Ba₄PtGa₄ [P4₂/nmc] by ML-r²SCAN → formation energy from the elements -0.57 eV per atom
amorphous SiO₂-HfO₂-B₂O₃-Al₂O₃ (molar ratio 58.6:26.4:9.8:5.2) by ML-r2SCAN with HSE06's shift (remark: a learned potential made the glass; this method failed a lab check) → predicted optical gap E_opt from Tauc extrapolation 6.30 eV
Ta₇Rh₂₄Pt₉ [P-6m2], (11-20) facet by ML-r²SCAN → surface energy per unit area 2.48 J m⁻²
MgZrNi2Bi2 [I-42d] by ML-r²SCAN (remark: without LO-TO splitting) → ω_max(Γ) 233 cm^-1
amorphous SiO₂/HfO₂ stack with an oxide layer whose cations are 50% dysprosium and 50% indium by ML-r²SCAN (remark: a learned potential made the glass; this method failed a lab check; the HfO2 is largely crystalline) → V_t shift -0.249 V
Sr₂PtGe [Amm2], (010) facet by ML-r2SCAN+rVV10 → workfunction 2.30 eV
zinc silicon nitride (100) [Pna2₁]/Ba₃P₂O₈(0001) [R-3m] by ML-r2SCAN+rVV10 (remark: this method failed a lab check) → interfacial work of separation 0.86 J m⁻²
junction between AlGaP (81.25% Al) and GaAsP (75% P), coherently strained to (001)-oriented AlP by ML-HSE06+SOC (remark: this method failed a lab check) → band offset VBM(Al₀.₈₁₂₅Ga₀.₁₈₇₅P) − VBM(GaAs₀.₂₅P₀.₇₅) -0.69 eV
Cu3As [P63/mmc] by ML-r²SCAN → B_0 130 GPa
iridium oxide (100) [P4₂/mnm]/InGaN₂(100) [Pmc2₁] [wurtzite (11-20)] by ML-r2SCAN+rVV10 (remark: this method failed a lab check) → interfacial work of separation 2.26 J m⁻²
ScInS₂ [R3m], In vacancy diffusion, ion charge: 2, path: the easiest by ML-r2SCAN+rVV10 on a learned potential's paths → E_mig 0.60 eV
CaBi₂SiO₆ [Pnma], (101) facet by ML-r2SCAN+U → ionisation energy 5.16 eV
Hf2CP [R-3m], (0001) surface by ML-r²SCAN → workfunction 5.39 eV
Ra3Sr4O7 [Immm] by ML-r²SCAN → static ε_r 36.6
Fm-3m Cu(110) on P21/c As2Se3(010) by ML-r2SCAN+rVV10 with HSE06 band edges (remark: this method failed a lab check) → Schottky barrier height for electrons 1.09 eV
Cs₂₄KRb₇H₃₂ [I4/mmm] by ML-r²SCAN → conduction-band effective mass 0.63 m_e
Na₃Pb₂NpS₆ [C2/m], (201) facet by ML-r²SCAN → ionisation energy 4.74 eV
Fr2Cs3Ti2Cd2Cl15 [P63/mmc] by ML-HSE06 → predicted energy band gap 2.73 eV
Zr15O29(TeO3) [P1], at 300 K by ML-r²SCAN → lattice contribution to thermal conductivity in the isotopically pure limit 4.8 W/mK
Na₄Be₂SnSi₆O₁₈·2H₂O [C2/c] by ML-r²SCAN → conduction-band effective mass 0.55 m_e
BaCa₃Sc₃Pa₄O₉ [P4mm] by ML-r²SCAN → bulk resistivity at room temperature 54 μΩ·cm
lanthanum rhodate (110) [Pnma]/zirconia(001) [P4₂/nmc] stack, coincidence cell 2 by ML-r2SCAN+rVV10 with HSE06 band edges → band offset VBM(LaRhO₃) − VBM(ZrO₂) 2.42 eV
amorphous SiO₂/HfO₂ stack with an oxide layer whose cations are 75% strontium and 25% radium by ML-r²SCAN (remark: a learned potential made the glass; this method failed a lab check; the HfO2 is largely crystalline) → V_t shift -1.192 V
Al₉Co₂Si₂NiGe₄ [Pbcn], one aluminum and one silicon atom with their lattice sites swapped, charge: 0 by ML-r²SCAN → formation energy of a close antisite pair 0.38 eV